compound & method & interfacial energy γ [J m-2] \\
\hline
CuS$_2$ contact to InAs(001) & ML-r2SCAN meta-GGA & 0.01 \\